Estimates, from a fitted model

Each compound, then its ML-estimated thermal conductivity [W/(cm K)]
Ta2NiS6: 0.084
Ba4Hf5Zn3O17: 0.0220
TlLi9Te5: 0.0155
Zn3Si2Te6: 0.0213
TiGeTe3: 0.0126
TlI2 (space group P21/c): 0.00432
Hg9Bi6MoWS22: 0.00485
ScInSb (space group #216): 0.194
Sc18TlFe3SnTe8: 0.0146
Ce4Au2O9: 0.0360
Cs2ZrBr2F4: 0.0088
MoClO4F: 0.0157
KDyCl4: 0.0119
Ca2.9Fe0.1Al2Si3O12H0.28: 0.058
Tl8.8Na0.2BiTe6 (space group #140): 0.00414
BaGa2SiSe6: 0.0065